Calculated results with some random noise added

Compound	Space group	System	Functional	Remark	Result
4H-SiC	P63mc	extra O atom between lattice sites in the first coordination shell of the P_C substitutional defect	approximate HSE06	-	energy released by the reaction P_C(+1) + O_i(-2) → P_C–O_i(-1) 1.33 eV
monoclinic HfO2	-	Lu_Hf-Nb_Hf pair	approximate HSE06	-	binding energy with pair and constituents neutral 2.88 eV
alpha-quartz SiO2	P3221	complex of C in place of one O atom and substitutional Mg on the Si sublattice	approximate HSE06	-	pair binding energy (C_O(0) + Mg_Si(-2) → C_O–Mg_Si(-2)) -0.38 eV
monoclinic ZrO2	P21/c	complex of a Nb atom occupying a Zr site and a F_i interstitial	approximate HSE06	Nb_Zr–F_i can rearrange into a lower defect; the host may rearrange around F_i(0); F_i can rearrange into a lower defect	neutral binding energy 3.14 eV
wurtzite GaN	-	Zn-on-Ga substitution and the Be_i defect on neighbouring sites	approximate HSE06	-	binding energy for Zn_Ga(-1) + Be_i(+2) → Zn_Ga–Be_i(+1) 1.36 eV
rhombohedral LaAlO3	-	nearest-neighbor pair of a missing lanthanum atom and substitutional fluorine on the oxygen sublattice	approximate HSE06	-	binding energy (positive if they attract) (F_O(+1) + v_La(+1) → F_O–v_La(+2)) 0.16 eV
β-Ga2O3	-	Hf on Ga's site next to Zn on Ga's site	approximate HSE06	-	binding energy evaluated at mid-gap -0.09 eV